Properties predicted by machine learning for materials that may not exist (not first-principles results)

ML-r²SCAN with HSE06's shift run on amorphous Si0.95Mg0.05O1.619N0.221 (remark: a learned potential made the glass; this method failed a lab check) finished: predicted Tauc optical gap = 6.31 eV